These calculated values have been blurred a little, so none is exact.

Evaluating the transition level above valence band (0/-1) for a defect pair of a fluorine vacancy defect and a sodium-on-calcium substitution (VF–NaCa) in fluorite CaF2 with approximate PBE0 gives about 8.38 eV.
With approximate r²SCAN with HSE06 band edges, the hole barrier for VB2 on InGaP2(001) (remark: this method failed its lab check) is 1.15 eV.
Going by approximate r2SCAN meta-GGA, the transition level above valence band (+1/-1) for a defect pair of the oxygen self-interstitial and a tin-on-indium substitution (O_i–Sn_In) in InGaZnO4 (P2/m, No. 10, ordered arrangement of the alloy atoms) (remark: Sn_In–O_i(-1) is lower with its parts further apart) should be about 1.71 eV.
Method: approximate r2SCAN meta-GGA; property: segregation energy (from the interior of Al0.5Ga0.5As); structure: Al- or Ga-site Cd at the Al0.5Ga0.5As-on-GaAs(001) interface (1.56×10¹⁴ atoms/cm²); value: -0.1 eV.
Approximate r²SCAN (VASP, relaxed) puts the shift of the electron barrier for the P-doped a-Ni0.50Ge0.50/Ge contact (sample 3, dopant on Ge site 1 in plane 3, with 4 Ge neighbors) at -0.63 eV.
With the approximate r2SCAN meta-GGA functional, the top of the highest hop in which the guest moves for the silicon–vacancy pair moving on the zirconium sublattice in rock-salt ZrN (remark: The lowest form has the vacancy as far from the guest as the definition allows, so they may repel, and be kept together only by the definition) works out to 1.38 eV.
Entry for niobium in hexagonal close-packed cobalt at 850 K: approximate r2SCAN meta-GGA free energy of segregation to grain boundaries = about -0.23 eV.
In approximate r²SCAN+rVV10 with HSE06 band edges, the valence offset (film less substrate) associated with Fm-3m MgS(100) on R-3m Sb2Te3(0001) is -0.70 eV.
If approximate HSE06 hybrid DFT is used for a defect pair of a cadmium-on-indium substitution and a beryllium-on-indium substitution (CdIn–BeIn) in zinc-blende InP (remark: the host may rearrange around Be_In–Cd_In(0)), the resulting transition level above valence band (0/-2) is about 0.23 eV.
For a P6/mmm CoSn(20-21) contact on P3_221 SiO2(10-10) (remark: this method failed a lab check: a barrier's change between two metals on one substrate), approximate r²SCAN+rVV10 with HSE06 band edges gives the hole barrier as about 4.5 eV.
Next is a defect pair of a hydrogen interstitial defect and a phosphorus-on-silicon substitution (H_i–P_Si) in β-Si3N4, where approximate HSE06 hybrid DFT puts the metastable transition level below conduction band (+1/0) at 4.67 eV.
Question: For a defect pair of a zinc-on-indium substitution and a tungsten-on-indium substitution (ZnIn–WIn) in bixbyite In2O3 (Ia-3, No. 206), what is the binding energy (positive if they attract) (W_In(+3) + Zn_In(-1) → W_In–Zn_In(+2)) in approximate r2SCAN meta-GGA? Answer: about 1.36 eV.
If you need the binding energy (positive if they attract) (C_O(+6) + Ta_Zr(+1) → C_O–Ta_Zr(+7)) for a defect pair of a tantalum-on-zirconium substitution and a carbon-on-oxygen substitution (TaZr–CO) in monoclinic ZrO2 (P2_1/c, No. 14) (remark: the host may rearrange around C_O–Ta_Zr(+7); C_O–Ta_Zr(+7) may not be converged; C_O(+6) may not be converged), approximate HSE06 hybrid DFT gives -1.1 eV.
Our approximate r2SCAN meta-GGA estimate of the migration barrier (in all three dimensions) for interstitial vanadium diffusion in rhombohedral LiTaO3 (net charge +5) (remark: The lowest form's or the saddle's largest moves, in the smaller cell and then in HSE06, add up to over 0.8 Å, so HSE06's value is less sure) is about 3.4 eV.
For the electron barrier of a Pm-3n Nb3Pt(110) contact on Pnma YCrO3(100) (remark: this method failed a lab check: a barrier's change between two metals on one substrate), approximate r²SCAN+rVV10 with HSE06 band edges yields about 2.01 eV.
Approximate r2SCAN meta-GGA migration barrier (in all three dimensions) for P migration by the interstitial mechanism in Y3Al5O12 (Ia-3d, garnet, charge +5): 3.09 eV.
